Estimates, from a fitted model

For each compound: ML-estimated formation enthalpy [eV/atom]; ML-estimated linear thermal expansion coefficient [×10⁻⁶ K⁻¹]; ML-estimated shear modulus G [gigapascals]; ML-estimated melting temperature [K]; ML-estimated Debye temperature [kelvin]
Tl3SiSe4 = -0.46, 20.3, 7.7, 788, 117
Br2Cl = -0.11, 49.9, 4.8, 245, 123
Rb2AgErF6 = -3.15, 19.1, 18, 1075, 236
MnCoO2 = -1.67, 11.0, 57, 1870, 468
Cs2Se = -1.32, 34.9, 5.8, 919, 114
Ag4BiSbF12 = -1.88, 21.9, 13, 739, 200
SrSc13 = -0.09, 11.6, 28, 1479, 318
RbGaF4 = -3.06, 18.7, 27, 1039, 334
Mo3H2O10 = -1.74, 22.1, 22, 753, 323
DySe3 = -1.32, 13.6, 27, 1375, 203
YB3 = -0.62, 7.4, 120, 2908, 738
ZrCo5 = -0.21, 9.8, 68, 1708, 390
Cr23Li6 = 0.14, 12.6, 64, 1534, 483
MgV = 0.12, 12.2, 41, 1351, 414
NaNb2CoNi4O11 = -1.97, 10.2, 67, 1711, 515
Te6S11Cl2 = -0.08, 25.2, 10, 547, 172